Machine-learning estimates, not calculations

GaAs, defect pair of a vanadium interstitial and a substitutional In impurity at the Ga site by ML-estimated HSE06 (remark: shallow levels aren't counted) -> (0/1+) thermodynamic transition level above the valence band edge 1.17 eV
cuprite Cu2O, Ag on Cu's site next to Zr on Cu's site by surrogate HSE06 (remark: shallow levels aren't counted) -> (+1/0) level measured from the valence band maximum 1.68 eV
β-Ga2O3 in C2/m, Fe on the Ga sublattice directly beside the Nb-on-Ga substitution by ML-estimated HSE06 (remark: shallow levels aren't counted) -> +1/0 ionization level above the VBM 3.47 eV
monoclinic ZrO2, Zr monovacancy paired with interstitial F at nearest-neighbour distance by estimated HSE06 (remark: shallow levels aren't counted) -> -1/-3 level relative to the VBM 2.12 eV
monoclinic HfO2, N at a site normally held by O with a single Hf vacancy as its nearest neighbour by surrogate HSE06 (remark: shallow levels aren't counted) -> +3/+1 charge-state transition energy above the VBM 1.93 eV
wurtzite AlN, Lu_Al-V_N complex by ML-predicted HSE06 (remark: shallow levels aren't counted) -> ε(+1/0) above the valence band maximum 3.69 eV
α-quartz SiO2, Li on Si's site next to interstitial Cu by surrogate HSE06 (remark: shallow levels aren't counted) -> ε(0/-1) − E_V 2.99 eV
wurtzite GaN, Ca on Ga's site next to interstitial Mn by estimated HSE06 (remark: shallow levels aren't counted) -> +2/+1 ionization level above the VBM 1.23 eV
cubic BAs, Nb-on-B substitution and an extra F atom between lattice sites side by side by estimated HSE06 (remark: shallow levels aren't counted) -> +1/0 level, VBM-referenced 0.96 eV
β-SiC, In in place of one C atom beside Ge in place of one C atom by ML-HSE06 (remark: shallow levels aren't counted) -> (+2/+1) level measured from the valence band maximum 0.36 eV
hexagonal La2O3, B atom occupying a La site paired with Si replacing a La atom by ML-predicted HSE06 (remark: shallow levels aren't counted) -> transition level above valence band (+2/+1) 0.8 eV
Si2N2O in Cmc21, Ag-on-Si substitution and O on the N sublattice on neighbouring sites by surrogate HSE06 (remark: shallow levels aren't counted) -> transition level above valence band (-1/-2) 2.45 eV
beta-Si3N4, C_Si-P_N complex by ML-predicted HSE06 (remark: shallow levels aren't counted) -> +3/+2 thermodynamic level (from VBM) 0.19 eV
theta-Al2O3 in C2/m, In on the Al sublattice next to F at a site normally held by O by ML-estimated HSE06 (remark: shallow levels aren't counted) -> ε(+1/-1) − E_V 5.37 eV
hafnon (HfSiO4), Re on Si's site next to interstitial Fe by ML-predicted HSE06 (remark: shallow levels aren't counted) -> ε(+5/+4) referenced to the valence band edge 1.6 eV
diamond cubic Si in Fd-3m, N on Si's site next to interstitial vanadium (V, which isn't a vacancy) by ML-predicted HSE06 hybrid DFT (remark: shallow levels aren't counted) -> transition level above valence band (+1/0) 0.54 eV